Estimates for ideal, clean interfaces

Compound  Functional  Work of separation [J/m²]
P-3m1 ZrS2(0001) on R-3m YOF(0001)  estimated r2SCAN+rVV10  0.4
tetragonal niobium phosphide (001) on cubic Laves phase YNi2 (111)  estimated r2SCAN+rVV10  3.3
rock-salt terbium arsenide (100) on hexagonal magnesium diboride (10-11)  estimated r2SCAN+rVV10  1.3
rhombohedral germanium telluride (11-20) on delafossite cuprous chromite (1-102)  estimated r2SCAN+rVV10  0.8